tetragonal Bi1 Pd6 Zr1 (space group P4/mmm, no. 123), zirconium–palladium anti-site defect pair, charge: 0 by ML-r²SCAN => E_f (close antisite pair) 1.4 eV
tetragonal In5 Ti2 Zr1(100) (space group P4/mbm, no. 127) by ML-r2SCAN+rVV10 => E_vac − EF 4.3 eV
Al8Ni8Ge7 (space group R-3m) by ML-r²SCAN => intrinsic resistivity at 300 K 11 μΩ-cm
orthorhombic Ca5 Ga6 O14 (space group Cmc21, no. 36), point defect Cr_Ga by an ML model of the study of a defect (r2SCAN, against HSE06's band edges) (remark: further charges may be stable) => defect formation energy at mid-gap under the most favorable growth conditions 0.6 eV
CsPt4Sn4 (space group I4/m), (110) surface by ML-r²SCAN => E_vac − EF 2.5 eV
GeTeS glass (atomic ratio Ge:Te:S = 24:57:19) by ML-r2SCAN with HSE06's shift (remark: a learned potential made the glass; this method failed a lab check) => predicted optical band gap Eg from the Tauc plot 0.7 eV
tetragonal In2 N4 Zn3(101) (space group I4/mmm, no. 139) by ML-r²SCAN => γ_surf 0.9 J/m^2
Ba4Sr4Ca3CdO12 (space group P21/c) by ML-HSE => predicted band gap 4.2 eV
orthorhombic Au1 O4 Pd1 Y1(011) (space group Imma, no. 74), from the bulk band edges by ML-r²SCAN => ionization potential (IP) 4.6 eV
ZnGaTe glass (atomic ratio Zn:Ga:Te = 15:11:74) by ML-r2SCAN with HSE06's shift (remark: a learned potential made the glass; this method failed a lab check) => predicted optical band gap Eg from the Tauc plot 0.7 eV
tetragonal Fe2 Ga6 Ir1 Sc2 Tc3(112) (space group P4/nmm, no. 129) by ML-r²SCAN => γ_surf 1.6 J/m^2
film of W(110) on Sr2TiO4(001) by ML-r2SCAN+rVV10 with HSE06 band edges => n-SBH -0.2 eV
c-BN(001) covered by WGe2 by ML-r2SCAN with HSE06 band edges (remark: this method failed a lab check) => n-SBH 3.1 eV
amorphous Hf56Si34Ni10 oxide by ML-r2SCAN+rVV10 (remark: a learned potential made the glass) => Young's modulus 109 GPa
tetragonal Br6 Cs2 Mg1 Pd1 (space group I4/mmm, no. 139) by ML-r2SCAN+rVV10 => bulk modulus K 23 GPa
amorphous Hf91Si6Sn3 oxide by ML-r2SCAN+rVV10 (remark: a learned potential made the glass) => density 9.0 g/cm^3
antifluorite disodium telluride, point defect C_Te by ML-DD-RSH-CAM (remark: further charges may be stable) => (0/-) charge transition level above the VBM 3.3 eV
Al3GaGe8Bi4 (space group I-4m2), (100) surface by ML-r²SCAN => γ_surf 0.7 J/m^2
amorphous La0.6Al0.4O1.5 on Si3Ge by ML-r2SCAN with hybrid band edges (remark: a learned potential made the glass; this method failed a lab check) => conduction band discontinuity ΔEc (positive if higher in La0.6Al0.4O1.5) 2.2 eV
Cs2Gd6N2Te7 (space group C2/m) by ML-r2SCAN+rVV10 => shear modulus G 19 GPa
film of Pb(001) on Zr-terminated CaZrO3(010) by ML-r2SCAN+rVV10 (remark: this method failed a lab check) => work of separation 0.5 J/m^2
W–Ge–Zr–O glass (18.5 at.% W, 6.8 at.% Ge, 1.9 at.% Zr and 72.8 at.% O) by ML-r²SCAN (remark: a learned potential made the glass) => ε(0) 9
tetragonal Al1 Co4 N3(100) (space group P4/mmm, no. 123) by an ML model of the study of adsorption in HSE06 (starting from r2SCAN's structures) => nitrogen adsorption energy calculated with the HSE06 hybrid functional 0.1 eV
Y3Mg3IrPtNi (space group P-6) by ML-r²SCAN => ΔHf -0.7 eV per atom
C14H14F2N2O4 (space group P21/c) by ML-r2SCAN+rVV10 => mh* 9 m0
triclinic C2 Fe2 Nb1(111) (space group P-1, no. 2) by ML-r2SCAN+rVV10 => E_vac − EF 4.2 eV
orthorhombic Al1 Ge15 O32(001) (space group Fmmm, no. 69) by ML-GGA-PBEsol => γ_surf 1.2 J/m^2
Pd5AuSn4 (space group I4) by ML-r²SCAN => ΔHf -0.4 eV per atom
Nb2CS2 contact to ML PtTe2 by ML-r2SCAN+rVV10 with HSE06 band edges (remark: this method failed a lab check) => n-SBH 1.0 eV
a-Sb₃₂Ge₁₆Hf₅₂ by ML-r2SCAN with HSE06's shift (remark: a learned potential made the glass; this method failed a lab check) => predicted optical band gap Eg from the Tauc plot 2.1 eV
monoclinic Ba3 Ca1 Ge1 N4 (space group Cc, no. 9) by ML-r²SCAN (remark: without LO-TO splitting) => ω_max(Γ) 626 1/cm
non-crystalline PtCoHfB (atomic ratio Pt:Co:Hf:B = 42:38:2:18) by ML-r²SCAN (remark: a learned potential made the glass) => formation energy per atom (E_form) -0.1 eV per atom